These calculated values have been blurred a little, so none is exact

The complex formed by a Ge-on-Al substitution and a Cl-on-O substitution in α-aluminum oxide (R-3c) was studied in approximate HSE06 (remark: the host may rearrange around Cl_O(-1)), where its pairing energy for (Cl_O–Ge_Al)^-2 from Cl_O^-1 + Ge_Al^-1 (energy released on pairing) equals 2.14 eV.